Machine-learning estimates, not calculations

Within ML-estimated HSE06, the 1NN complex of interstitial Fe with a single La atom replacing Hf in m-HfO2 is found to have a binding energy of the +1 complex of 0.81 eV. Within ML-predicted HSE06, a nearest-neighbor pair of a missing C atom and a Pt atom occupying a Si site in 4H-SiC is found to have a neutral-state association energy of 3.78 eV.